Surrogate-model predictions

Compound; Functional; Remark; Work of separation [J/m²]
Ga(010) on TiSi2(001) (C49 structure); ML-r²SCAN+rVV10; this method has passed no lab check, and failed one on pairs that react; 1.93
film of TiS2(0001) on SrCO3(001); ML-r²SCAN+rVV10; -; 0.35
I41/amd Sn(101) on Ia-3 Y2O3(110); ML-r²SCAN+rVV10; this method failed a lab check: work of separation; 0.85
film of Ti3SiC2(0001) on Mo(100); ML-r²SCAN+rVV10; -; 5.53
film of CrB(010) on Cu3AsS4(010); ML-r²SCAN+rVV10; this method failed a lab check: work of separation; 2.84
film of PbCl2(100) on K2MgH4(001); ML-r²SCAN+rVV10; -; 0.22
Sb(0001) on NbO(110) (niobium monoxide structure); ML-r²SCAN+rVV10; this method has passed no lab check, and failed one on pairs that react; 1.8
film of monoclinic MoO2(10-1) on MgF2(110); ML-r²SCAN+rVV10; this method failed a lab check: work of separation; 1.07
film of Pd2B(010) on hexagonal Si3N4(10-10); ML-r²SCAN+rVV10; this method failed a lab check: work of separation; 2.08
film of Ge(110) on SrS(100); ML-r²SCAN+rVV10; -; 0.5
Pd(111) on LaAlO3(10−14) (rhombohedral perovskite structure); ML-r²SCAN+rVV10; this method failed a lab check: a work of adhesion's change between two substrates; 1.35
film of Na(100) on ScGe(010); ML-r²SCAN+rVV10; -; 0.65
Fm-3m TmN(100) on P-3m1 MgBr2(0001); ML-r²SCAN+rVV10; -; 0.35
film of MoP(10-11) on Cr(110); ML-r²SCAN+rVV10; -; 4.12
film of FeAl3Si2(001) on Ba2ZnN2(001); ML-r²SCAN+rVV10; this method failed a lab check: work of separation; 2.81
film of Ti3Se4(11-20) on MgCu2(100); ML-r²SCAN+rVV10; -; 1
film of FeNi(101) on PdSi(101); ML-r²SCAN+rVV10; -; 3.35
film of TiRe(100) on YRh2(111); ML-r²SCAN+rVV10; -; 4.13
film of RuB2(001) on TiB2(10-11); ML-r²SCAN+rVV10; -; 3.6
film of Al(111) on BaNiF6(11-20); ML-r²SCAN+rVV10; this method failed a lab check: work of separation; 2.71
P63/mmc Ti2GaC(0001) on P6222 TaGe2(10-10); ML-r²SCAN+rVV10; -; 3.93
film of Hf2Ge(112) on Cu(110); ML-r²SCAN+rVV10; -; 3.79
I41/amd Sn(101) on P63mc CdBr2(0001) [4H polytype]; ML-r²SCAN+rVV10; this method failed a lab check: work of separation; 0.27
Pm-3m PdCu3(110) on P6/mmm YGa2(11-20); ML-r²SCAN+rVV10; -; 3.07
film of CrSb(10-10) on Cr3C2(101); ML-r²SCAN+rVV10; -; 2.55
film of Cr5B3(101) on InGaP2(112) [zincblende (110)]; ML-r²SCAN+rVV10; this method failed a lab check: work of separation; 2.84
film of YNi2(111) on MgS(100); ML-r²SCAN+rVV10; this method failed a lab check: work of separation; 1.45
film of Cu6Sn5(001) on NiAl(111); ML-r²SCAN+rVV10; -; 2.97
film of Mo2C(111) on LiZnN(100); ML-r²SCAN+rVV10; this method failed a lab check: work of separation; 3.24
film of Y2BiO2(001) on SnF3(100); ML-r²SCAN+rVV10; this method failed a lab check: work of separation; 3.35
film of SrMg2Bi2(10-11) on CaCd2Sb2(10-11); ML-r²SCAN+rVV10; -; 1.04
film of TiW(110) [bcc (110)] on ZnGeP2(110); ML-r²SCAN+rVV10; this method failed a lab check: work of separation; 3.19